Every entry in this file is a machine-learned estimate of what the listed functional would return, not a calculated or measured result. Some random noise has been added.

When the complex formed when an extra Fe atom between lattice sites joins a vacancy with three N on neighbouring lattice sites in Ge (Fd-3m) (remark: all defects neutral) is treated with estimated HSE06, the interstitial trapping energy is 1.7 eV.
Estimated HSE06 | a substitutional Pd atom next to P on a host lattice site in silicon | binding energy (drop in energy from two distant neutral defects to one neutral pair) | 1.7 eV
Based on estimated HSE06, the defect binding energy (pair and separate parts all uncharged, positive means bound) for substitutional Y on the Si site immediately neighbouring one vanadium atom in place of a host Ge atom in SiGe, ordered as zinc blende (the real alloy is random) is estimated at about 2.9 eV.
Based on estimated HSE06, the total association energy (energy released when the vacancy and all dopants come together, all species neutral) for the vacancy-dopant cluster As3SbV in Ge is estimated at 6.27 eV.
The estimated HSE06 number for the total binding energy (fully separated minus clustered, neutral charge states throughout) of a complex of one vacancy and one Ga and one Te on adjoining lattice sites in Ge (Fd-3m) is about 3.6 eV.
Note that the estimated HSE06 pair binding energy (neutral charge states, negative if unbound) for SiGe with Mg occupying one Ge site sitting right next to one Ag atom in place of a host Ge atom is about 0.54 eV.
The defect-pair binding energy obtained with estimated HSE06 for In on the Si sublattice as a nearest neighbour of substitutional C on the Ge site in SiGe (F-43m) (remark: all defects neutral) is about 0.73 eV.
The pair binding energy (neutral charge states, negative if unbound) obtained with estimated HSE06 for the first-neighbour pair formed by P on a host lattice site and Nb on the Ge sublattice in germanium is 0.9 eV.
Evaluating the interstitial detachment energy (cost of moving the added interstitial far from the cluster, all species neutral) for the defect in Ge made by adding a single Cl interstitial to the vacancy-centred BV cluster with estimated HSE06 gives 3.21 eV.
In estimated HSE06, the binding energy (neutral pair relative to its separate neutral parts, positive if bound) associated with one P atom in place of a host Si atom paired with the O interstitial at nearest-neighbour distance in SiGe, ordered as zinc blende (the real alloy is random) is 0.5 eV.
The estimated HSE06 number for the binding energy (separated minus paired, all defects neutral) of a pair of adjacent defects in Si comprising one Cl atom in place of a host Si atom and a single Sc interstitial is 2.2 eV.
The binding energy (separated minus paired, all defects neutral) obtained with estimated HSE06 for Si with Re at a site normally held by Si sitting right next to an empty Si lattice site is 2.2 eV.
